Q: What does ML-r2SCAN+rVV10 give for Al2Ca2RbFrTe6 (space group P4mm)?
A: The estimated direct gap Eg,dir with spin-orbit coupling included is 1.49 eV.

Task: estimate the ML-r2SCAN meta-GGA result for U2Li2SiO8F2 (space group I41/amd).
Answer: estimated direct gap Eg,dir with spin-orbit coupling included 2.25 eV

Task: estimate the ML-HSE06 hybrid DFT result for Bi2Sr6AsP (space group P21/c).
Answer: estimated direct gap Eg,dir with spin-orbit coupling included 0.93 eV

Q: What does ML-r2SCAN meta-GGA give for Y2SiGeS7 (space group C2/m)?
A: The estimated direct gap Eg,dir with spin-orbit coupling included is 2.33 eV.